All results below come from a machine-learned surrogate that estimates what the named method would give; none is a calculation or measurement. Some random noise has been added.

Checked the ML-estimated r2SCAN interfacial segregation energy (energy at the preferred interface site, taking the semiconductor interior as zero) for substitutional As on the Si site at the interface of Zr5Ge3 on SiGe(110) (remark: an idealized interface) and got -1.6 eV.
[ML-estimated r2SCAN] The dopant segregation energy (positive if the dopant prefers the semiconductor interior to every interface site) for interstitial Cr in the interfacial region of Li/Si(111) (remark: an idealized interface) is -0.4 eV.
With the ML-estimated r2SCAN functional, the segregation energy (minimum dopant energy over interface sites minus its energy within the semiconductor) for an interstitial Zr atom sitting between the NiGe film and the SiGe(110) surface (remark: an idealized interface) works out to -2.1 eV.
Question: For the Ag_i defect in the interfacial region of Au/Ge(001) (remark: an idealized interface), what is the best-site segregation energy in ML-estimated r2SCAN? Answer: -1.8 eV.
Q: What is the ML-estimated r2SCAN segregation energy (negative when the best interface site is more stable than a site inside the semiconductor) for Sb on the Si sublattice located at the Si(111)/YTe boundary (remark: an idealized interface)? A: about -1.9 eV.
Our ML-estimated r2SCAN estimate of the energy of segregation (dopant at the optimal interface site minus dopant in the semiconductor) for Co at an interstitial site at the interface of Si(001) with an overlayer of WSi2 (remark: an idealized interface) is -2.3 eV.
For a system consisting of one In atom in place of a host Si atom at the plane of contact between CuAl and SiGe(110) (remark: an idealized interface), the ML-estimated r2SCAN dopant segregation energy (positive if the dopant prefers the semiconductor interior to every interface site) is -1.10 eV.
ML-estimated r2SCAN | the La5Si3/Ge(111) interface with a single N interstitial (remark: an idealized interface) | best-site segregation energy (interface minus semiconductor interior) | about -3.58 eV
